Approximate values: calculated results with some random noise added.

The approximate r²SCAN+rVV10 with HSE06 band edges result for the VBO (film relative to the substrate) of Ga2O3(100) (C2/m) on a La2Pd2O5(110) (P4_2/m) substrate is about -2.40 eV.
For the transition level ε(0/−) measured from the VBM for the Sn–vacancy pair in C (Fd-3m, cubic), the approximate hybrid DFT (HSE06) value is about 2.84 eV.
Based on approximate hybrid DFT (HSE06), the transition level ε(5+/4+) measured from the VBM for C at the O position neighboring Ta at the Hf position in monoclinic HfO2 (P2_1/c, monoclinic) (remark: the host may rearrange around C_O–Ta_Hf(+5); C_O–Ta_Hf(+5) may not be converged) is estimated at about 2.12 eV.
The migration energy barrier along the [1 -1 -1] direction that approximate DFT (r2SCAN) assigns to the N–vacancy pair moving on the O sublattice in garnet Al5Y3O12 (Ia-3d, cubic, 1- charge state) (remark: At the highest saddle the closed shell isn't the lowest electronic state) is 3.43 eV.
Question: For a Zr vacancy neighboring H at an interstitial site in zircon (ZrSiO4) (remark: v_Zr(-4) may not be converged), what is the association energy (isolated defects minus complex) for Fermi level in the middle of the gap in approximate hybrid DFT (HSE06)? Answer: about 3.0 eV.
In this work, the segregation energy relative to the bulk for substitutional Ga on Si site 4 (2 Ti and 4 Si neighbors) in layer 2 of the a-Ti0.50Si0.50/Si interface (sample 1) at the approximate r²SCAN (VASP, relaxed) level is about -1.08 eV.
With the approximate HSE06 + SOC functional, the CBO (second layer relative to the first layer) for the In0.4375Ga0.5625As0.0625P0.9375/GaAsP (18.75% P) interface (substrate: GaP0.9375Sb0.0625(001)) works out to about -0.05 eV.
